Task: estimate the ML-r2SCAN result for Y3Ir4Ge13 in Pm-3n.
Answer: density of states at the Fermi level 0.310 per eV per atom

Task: estimate the ML-r2SCAN result for the zirconium tungsten germanide ZrW₃Ge₂ in P6₃/mmc, #194.
Answer: density of states at the Fermi level 0.485 per eV per atom

Q: What does ML-r2SCAN give for AuCl₃Ir₄Pt₄Ti₄ in I4̄m2, #119?
A: The density of states at the Fermi level is 0.293 per eV per atom.

Q: What does ML-r2SCAN give for the Ru-Co compound RuCo₃ in P4/mmm, #123?
A: The density of states at the Fermi level is 0.86 per eV per atom.

Q: What does ML-r²SCAN+rVV10 give for the ruthenium titanium telluride RuTi₃Te₈ in C2/m, #12?
A: The density of states at the Fermi level is 0.333 per eV per atom.

Q: What does ML-r2SCAN give for the strontium scandium copper phosphide SrSc₃Cu₅P₈ in I4̄m2, #119?
A: The density of states at the Fermi level is 0.221 per eV per atom.

Task: estimate the ML-r2SCAN result for the titanium tantalum germanide Ti₄TaGe₃ in I4/mcm, #140.
Answer: density of states at the Fermi level 0.704 per eV per atom

Task: estimate the ML-r2SCAN result for La2ZrPt3Ga4 in P-4m2.
Answer: density of states at the Fermi level 0.656 per eV per atom

Q: What does ML-r2SCAN give for the sodium vanadium sulfide NaV₂S₄ in Fmmm, #69?
A: The density of states at the Fermi level is 0.347 per eV per atom.

Task: estimate the ML-r2SCAN result for the In-Sn compound In₃Sn in Pmmn, #59.
Answer: density of states at the Fermi level 0.459 per eV per atom

Q: What does ML-r²SCAN+rVV10 give for Ra₂Sb₂Si in P4/mbm, #127?
A: The density of states at the Fermi level is 0.414 per eV per atom.

Task: estimate the ML-r2SCAN result for CN₃Ti₅ in P1, #1.
Answer: density of states at the Fermi level 0.410 per eV per atom

Q: What does ML-r²SCAN+rVV10 give for the magnesium molybdenum selenide Mg₂MoSe₃ in P4/nmm, #129?
A: The density of states at the Fermi level is 0.175 per eV per atom.

Task: estimate the ML-r²SCAN+rVV10 result for ordered Al₀.₁₂₅Ga₀.₈₇₅SbSe in P3m1, #156.
Answer: density of states at the Fermi level 0.0373 per eV per atom

Task: estimate the ML-r2SCAN result for the Sc-Pd-Sn compound Sc₄Pd₁₅Sn in P4/mmm, #123.
Answer: density of states at the Fermi level 0.484 per eV per atom

Task: estimate the ML-r2SCAN result for BaCa2Zn in P4mm.
Answer: density of states at the Fermi level 0.85 per eV per atom

Q: What does ML-r2SCAN give for the Cr-Ru-Ir compound CrRu₃Ir₁₂ in P4/mmm, #123?
A: The density of states at the Fermi level is 0.86 per eV per atom.

Task: estimate the ML-r2SCAN result for the Ag-Pd-Sn compound AgPd₆Sn₂ in C2/m, #12.
Answer: density of states at the Fermi level 0.385 per eV per atom

Q: What does ML-r2SCAN give for TbHfNi6GeAs4 in P63/mmc?
A: The density of states at the Fermi level is 0.503 per eV per atom.

Task: estimate the ML-r2SCAN result for the Sc-Hf-Al compound ScHfAl₂ in Amm2, #38.
Answer: density of states at the Fermi level 0.685 per eV per atom

Q: What does ML-r2SCAN give for the zirconium titanium zinc boride ZrTiZnB in Cmcm, #63?
A: The density of states at the Fermi level is 0.616 per eV per atom.

Q: What does ML-r2SCAN give for the Y-Zn-In compound Y₄Zn₂In₅ in P2/m, #10?
A: The density of states at the Fermi level is 0.636 per eV per atom.

Task: estimate the ML-r2SCAN result for InSb₃Te₈Ti₂₀ in Pmm2, #25.
Answer: density of states at the Fermi level 0.603 per eV per atom

Q: What does ML-r2SCAN give for the Sn-Au-Ga compound Sn₃Au₇Ga₄ in C2/m, #12?
A: The density of states at the Fermi level is 0.338 per eV per atom.